Rough figures, taken from calculations and perturbed at random

Within approximate HSE06, a missing N atom beside a Sc atom occupying a Ga site in wurtzite GaN is found to have a complex binding energy for total charge +1 of -0.18 eV. The first-neighbour pair formed by one La atom in place of a host Hf atom and a vacancy left by a missing O atom in Hf0.5Zr0.5O2 in hafnia's polar orthorhombic form, with Hf and Zr in alternate (001) planes was studied in approximate HSE06, where its thermodynamic charge transition level (0/-1) from the valence band equals 4.7 eV. Within approximate HSE06, the nearest-neighbour pair of the C_Si substitutional defect and an empty O lattice site in quartz (SiO2) (space group P3221) is found to have a defect-pair binding energy for C_Si(0) + v_O(-1) → C_Si–v_O(-1) of 1.68 eV. A lithium atom at an interstitial site beside carbon replacing an oxygen atom in β-Ga2O3 (space group C2/m) was studied in approximate HSE06 (remark: the host may rearrange around C_O–Li_i(+4)), where its binding energy (positive if they attract) (C_O(+3) + Li_i(+1) → C_O–Li_i(+4)) equals -0.67 eV.